Estimates, from a fitted model

For each compound: ML-estimated band gap [eV]; ML-estimated electronic dielectric constant; ML-estimated ΔH_f [eV per atom]; ML-estimated coefficient of thermal conductivity [W/(m K)]
Rh0.25Ho0.75O2 (P42/mnm) = 1.15 6.0 -2.84 3.2
KGeDy3O7 = 5.15 3.57 -3.24 1.8
MgGeAs2 = 1.49 9.7 -0.34 8
SnB6 = 1.17 8.7 0.09 41
MgV2S4 = 1.06 7.8 -1.23 3.8
CsLaGe0.27Si0.73S4 = 3.81 4.65 -1.68 0.8
Fe2PO4 = 2.98 3.32 -2.01 2.9
HgBr0.8Cl0.2 = 2.76 4.89 -0.56 0.42
LiGaZnF6 = 8.40 2.06 -2.94 4.0
TlCu3.8Ag0.2S3 = 1.15 9.5 -0.26 1.9
SrCoSeF = 1.22 5.8 -2.15 2.1
Ga1.7Sb0.3Te0.06 = 0.73 19.5 -0.10 5.8
Cu0.735Ga0.7029Sb0.0071Ge0.285S2 = 2.17 6.4 -0.67 2.1
Ba4Sb3Te8Cl = 0.85 11.7 -1.14 0.55
AgZn2Fe3O7 = 1.78 5.1 -1.57 4.1
CsEuGeS4 = 1.83 5.2 -1.40 1.2
Ba2Fe2CoSe2O2 = 1.22 6.4 -1.61 1.9
TbIn3Se0.3S5.7 = 1.36 7.5 -1.13 1.0
Zn0.34Cd0.66S (P63mc) = 2.73 5.1 -0.85 5.6
ZnGe0.97Si0.03P2 = 2.01 9.8 -0.28 25
SrY2Te4 = 1.59 7.6 -1.73 1.3
Tb4CrSbS9 (Aea2) = 1.40 7.7 -1.72 0.76
Ag2HgSiTe4 = 0.90 10.3 -0.14 0.50
Si0.2Ge0.8O2 = 5.52 2.84 -2.20 6.4
PdAgO2 = 0.98 9.4 -0.45 10
NbP0.99As0.01O5 = 3.96 3.81 -2.70 5.3
Zn0.92Be0.08AgPS4 = 2.82 5.8 -0.52 1.0
Ag2Zn0.9Cd0.1SnS4 = 1.94 6.0 -0.49 0.9
Te0.99SnSe0.01 = 0.21 46.0 -0.31 3.4
ZnZrN2 = 2.52 7.4 -1.17 7.4
Ga2AgSbTe3Se4 = 1.04 10.8 -0.34 0.55
CaBe2Sb2 = 0.69 10.8 -0.43 7.3